Machine-learning estimates, not calculations

Task: estimate the ML-estimated HSE06 result for Zr on C's site next to interstitial Co in 4H-SiC in P63mc.
Answer: binding energy of the pair in charge state +2 0.54 eV

Q: What does estimated HSE06 give for the 1NN complex of Ta substituting for Zr with the Ta_Zr substitutional defect in HfZrO4 in Pc (an ordered alloy)?
A: The equilibrium binding energy at the conduction band's bottom is -0.75 eV.

Q: What does ML-HSE06 give for the Cu_Ge substitutional defect and the Cl_O substitutional defect on neighbouring sites in rutile GeO2 in P42/mnm?
A: The charge-conserving binding energy for Cl_O(+1) + Cu_Ge(-1) → Cl_O–Cu_Ge(0) is 1.45 eV.

Q: What does estimated HSE give for interstitial Co next to interstitial vanadium (V, which isn't a vacancy) in diamond cubic Si in Fd-3m?
A: The E<sub>b</sub> (Co<sub>i</sub><sup>+</sup> + vanadium<sub>i</sub><sup>0</sup> -> (Co<sub>i</sub>-vanadium<sub>i</sub>)<sup>+</sup>, isolated defects minus complex) is 0.59 eV.

Task: estimate the ML-predicted HSE06 result for hafnium substituting for silicon paired with an extra, interstitial carbon atom in low quartz (SiO2).
Answer: pair binding energy (Hf_Si(0) + C_i(-2) → Hf_Si–C_i(-2)) 1.37 eV

Q: What does surrogate HSE06 give for a Co interstitial next to a Mn_i interstitial in bixbyite In2O3?
A: The pair binding energy for a Fermi level at mid-gap is -1.08 eV.

Q: What does ML-predicted HSE06 give for a nearest-neighbor pair of Mo at a Ga site and substitutional Fe on the Ga sublattice in wurtzite GaN in P63mc?
A: The binding energy in the neutral charge state is 0.48 eV.

Q: What does ML-HSE06 give for a nearest-neighbor pair of a F_i interstitial and a Cl atom at an interstitial site in monoclinic ZrO2?
A: The binding energy associated with Cl_i(+1) + F_i(-1) → Cl_i–F_i(0) is 0.78 eV.

Q: What does estimated HSE06 give for a complex of a Ba atom occupying a W site and a N_Se substitution in bulk 2H-WSe2?
A: The binding energy (positive if they attract) (Ba_W(0) + N_Se(-1) → Ba_W–N_Se(-1)) is 0.91 eV.

Task: estimate the ML-estimated HSE06 result for the nearest-neighbour configuration of Mg on the Ga sublattice and Be at a site normally held by In in InGaZnO4 in P2/m (an ordered alloy).
Answer: pair binding energy at total charge -1 0.24 eV

Q: What does ML-predicted HSE06 give for a nearest-neighbor pair of a vacancy on the aluminum site and substitutional manganese on the aluminum sublattice in wurtzite AlN?
A: The binding energy (Fermi level at the valence band's top) is -0.33 eV.

Task: estimate the ML-estimated hybrid DFT (HSE06) result for a Si-on-N antisite complexed with a vanadium interstitial defect in beta-trisilicon tetranitride.
Answer: E_bind (> 0 is attractive) for neutral defects 3.08 eV

Q: What does estimated HSE06 give for the first-neighbour pair formed by substitutional Cl on the O site and one Mo atom in place of a host Ga atom in β-Ga2O3?
A: The binding energy (positive if they attract) (Cl_O(+1) + Mo_Ga(0) → Cl_O–Mo_Ga(+1)) is 0.02 eV.

Task: estimate the estimated HSE06 result for the P-on-O substitution paired with a single Nb atom replacing Hf at nearest-neighbour distance in monoclinic HfO2.
Answer: pair binding energy at total charge +8 -1.14 eV

Task: estimate the surrogate HSE06 result for the nearest-neighbour pair of B on the Zn sublattice and Zr at a site normally held by Zn in wurtzite ZnO.
Answer: complex binding energy, B_Zn(+1) + Zr_Zn(+2) → B_Zn–Zr_Zn(+3) -0.61 eV

Task: estimate the ML-estimated HSE06 result for the Cd_Al-H_i complex in theta-Al2O3.
Answer: complex binding energy with E_F at the conduction band's bottom -0.29 eV

Task: estimate the ML-HSE06 result for a complex of the C interstitial and Nb on the Ga sublattice at nearest-neighbour separation in zinc-blende GaP.
Answer: binding energy, neutral complex from neutral partners 1.32 eV

Q: What does ML-estimated HSE06 give for a P atom occupying a Ge site next to Te replacing a Ge atom in diamond-cubic Ge?
A: The binding energy, neutral complex from neutral partners is 0.33 eV.

Q: What does ML-predicted HSE06 give for F on O's site next to interstitial Na in orthorhombic Si2N2O?
A: The binding energy at E_F = the valence band's top is -0.76 eV.